ML estimates.

Calculations on a cubic Au(111)/orthorhombic BaNb2O6(021) stack with ML-r2SCAN+rVV10 with HSE06 band edges (remark: this method failed a lab check) yield an n-type Schottky barrier height of 1.11 eV.

Calculations on an orthorhombic Pd3Te2(010)/tetragonal AgLaOS(001) stack with ML-r2SCAN+rVV10 with HSE06 band edges (remark: this method failed a lab check) yield an n-type Schottky barrier height of 1.67 eV.

Calculations on P63/mmc Os(10-11) on P-3m1 TiS2(0001) with ML-r2SCAN+rVV10 with HSE06 band edges (remark: this method failed a lab check) yield an n-type Schottky barrier height of 0.17 eV.

Calculations on a cubic MgPd(110)/hexagonal LaSeF(10-10) stack with ML-r2SCAN+rVV10 with HSE06 band edges (remark: this method failed a lab check) yield an n-type Schottky barrier height of 0.39 eV.

With ML-r2SCAN+rVV10 with HSE06 band edges, we obtain for a cubic TiN(100)/cubic SrN2O6(111) stack (remark: this method failed a lab check) an n-type Schottky barrier height of 0.74 eV.

Calculations on a cubic LaH2(111)/tetragonal Bi2OS2(001) stack with ML-r2SCAN+rVV10 with HSE06 band edges (remark: this method failed a lab check) yield an n-type Schottky barrier height of -0.58 eV.

Calculations on an orthorhombic WP2(021)/orthorhombic PdSe2(001) stack with ML-r2SCAN+rVV10 with HSE06 band edges (remark: this method failed a lab check) yield an n-type Schottky barrier height of 0.38 eV.

With ML-r2SCAN+rVV10 with HSE06 band edges, we obtain for a cubic LaMg3(100)/hexagonal YCuO2(11-20) stack (remark: this method failed a lab check) an n-type Schottky barrier height of 1.06 eV.

With ML-r2SCAN+rVV10 with HSE06 band edges, we obtain for I41md NbP(101) on Fm-3m HfO2(111) (remark: this method failed a lab check) an n-type Schottky barrier height of 1.73 eV.

Calculations on a cubic Pd(111)/cubic Sc2O3(100) stack with ML-r2SCAN+rVV10 with HSE06 band edges (remark: this method failed a lab check) yield an n-type Schottky barrier height of 2.77 eV.

With ML-r2SCAN+rVV10 with HSE06 band edges, we obtain for a tetragonal Zr5Te4(110)/cubic LiCl(100) stack (remark: this method failed a lab check) an n-type Schottky barrier height of 3.03 eV.

With ML-r2SCAN+rVV10 with HSE06 band edges, we obtain for a cubic ZrB12(110)/trigonal GeO2(10-10) stack (remark: this method failed a lab check) an n-type Schottky barrier height of 1.06 eV.

With ML-r2SCAN+rVV10 with HSE06 band edges, we obtain for an orthorhombic V6Si5(010)/cubic BeS(100) stack, fit 2 (remark: this method failed a lab check) an n-type Schottky barrier height of 1.76 eV.

With ML-r2SCAN+rVV10 with HSE06 band edges, we obtain for a tetragonal CuAl2(101)/cubic LiAlGe(110) stack (remark: this method failed a lab check) an n-type Schottky barrier height of 0.14 eV.

Calculations on a monoclinic NbSb2(001)/rhombohedral SrCN2(01-12) stack with ML-r2SCAN+rVV10 with HSE06 band edges (remark: this method failed a lab check) yield an n-type Schottky barrier height of 1.24 eV.

Calculations on a cubic LaBi(100)/orthorhombic Cu2CdSiSe4(010) stack with ML-r2SCAN+rVV10 with HSE06 band edges (remark: this method failed a lab check) yield an n-type Schottky barrier height of 0.24 eV.